# ML estimates for possibly hypothetical materials (not first-principles results)

Calculations on a-(MgO)₀.₇₁(SiO₂)₀.₂₉ with ML-DFT (r2SCAN) (remark: a learned potential made the glass) yield a formation energy of -2.90 eV/atom. Calculations on the interface of PbHfO₃ with Ba₀.₅Ca₀.₅SnO₃, coherently strained to (001)-oriented BaZrO₃ with an ML model of a dielectric-dependent hybrid+SOC (remark: this method failed a lab check) yield a hole barrier from the first layer into the second of 1.23 eV. With ML-r²SCAN+rVV10 with HSE06 band edges, we obtain for Al (001)/MgGa₂O₄ (001) an electron barrier of 0.70 eV. With ML-r²SCAN+rVV10, we obtain for HfPaCu₅Se₆S (space group P-4m2) a shear modulus of 21.5 GPa. With ML-DFT (r2SCAN), we obtain for Co₃Ta₂S₈ (space group Pbam) an estimated band gap of 0.00 eV. With ML-HSE06+SOC, we obtain for the interface of AlAsP (6.25% P) with GaAsSb (50% Sb), coherently strained to (110)-oriented Ge (remark: this method failed a lab check) an electron barrier from the first layer into the second of 0.04 eV. With ML-DFT (r2SCAN), we obtain for ZrGeAg (space group I4mm) an estimated band gap of 0.00 eV. With ML-DFT (r2SCAN), we obtain for a neutral missing Cu atom (v_Cu) in YCu₂Ga (space group Fm-3m) (Cu-rich) a formation energy of -0.13 eV. With ML-DFT (r2SCAN), we obtain for Ba3CrO6 (space group Cmc21) a mean electron effective mass of 13.3 m_e. With ML-r²SCAN+U, we obtain for Mn₂Bi₂O₇ (space group P-3) (at 300 K) an isotopically pure lattice thermal conductivity of 3.09 W/(m K). Calculations on Ca2Ga2GeO7 (space group Cmm2) with ML-hybrid DFT (HSE06) yield an estimated band gap of 4.86 eV. With ML-r²SCAN+U, we obtain for Ba2MnSnO6 (space group C2/m) a formation energy of -2.51 eV/atom.